Approximate values: calculated results with some random noise added.

We report the approximate r2SCAN E_bind for (N_O–V_Y)⁻⁴ from N_O⁻¹ + V_Y⁻³ (energy released on pairing) for the N–vacancy complex (N_O–V_Y) in bixbyite Y2O3 (remark: N_O–v_Y(-4) may not be converged) as -1.55 eV.
Approximate HSE06 predicts the E_bind for Fermi energy at the valence band edge (energy released on pairing) for the vacancy–vacancy complex (V_O–V_Zn) in wurtzite ZnO (P63mc) to be about 1.21 eV.
What does approximate r2SCAN give for the E_bind for (C_O–F_O)⁺⁷ from C_O⁺⁶ + F_O⁺¹ (energy released on pairing) of C on O's site next to F on O's site in α-Al2O3 (R-3c) (remark: C_O–F_O(+7) has rearranged away from the named sites; C_O–F_O(+7) may not be converged; C_O(+6) may not be converged)? -2.2 eV.
Approximate r2SCAN puts the E_bind for (C_N–O_N)⁺² from C_N⁺¹ + O_N⁺¹ (energy released on pairing) for C on N's site next to O on N's site in beta-Si3N4 (P63/m) at about -0.82 eV.
Method: approximate HSE06; property: E_bind for Fermi energy at mid-gap (energy released on pairing); structure: C on Ga's site next to O on N's site in wurtzite GaN (P63mc); value: about 0.90 eV.
If you need the E_bind for (O_i–O_i)⁺⁴ from O_i⁺² + O_i⁺² (energy released on pairing) for the O–O complex (O_i–O_i) in HfZrO4 (Pc, an ordered alloy) (remark: the host may rearrange around O_i–O_i(+4); O_i–O_i(+4) may not be converged; the host may rearrange around O_i(+2)), approximate r2SCAN gives 0.28 eV.
According to approximate PBE0, the E_bind for (V_O–V_O)⁻¹ from V_O⁻¹ + V_O⁰ (energy released on pairing) for a vacancy of O next to a vacancy of O in wurtzite BeO (P63mc) equals about 0.8 eV.
If approximate HSE06 is used for the F–Sc complex (F_C–Sc_Si) in 4H-SiC (P63mc), the resulting E_bind for (F_C–Sc_Si)⁻¹ from F_C⁰ + Sc_Si⁻¹ (energy released on pairing) is about 2.2 eV.
At the approximate r2SCAN level, the E_bind for (Ti_Al–Zn_Al)⁺¹ from Ti_Al⁺¹ + Zn_Al⁰ (energy released on pairing) for the Ti–Zn complex (Ti_Al–Zn_Al) in wurtzite AlN is 0.1 eV.
For the E_bind for (Hf_Al–N_O)⁰ from Hf_Al⁺¹ + N_O⁻¹ (energy released on pairing) of the Hf–N complex (Hf_Al–N_O) in alpha-Al2O3, approximate r2SCAN yields 1.13 eV.
